According to ML-DFT (r2SCAN), Ca<sub>2</sub>Ir<sub>2</sub>In<sub>3</sub>Rh (Cm) has a reflectance (633 nm) of 57 %.

According to ML-DFT (r2SCAN), Ba<sub>2</sub>Au<sub>3</sub>Sn<sub>6</sub> (P-62m) has a reflectance (633 nm) of 59 %.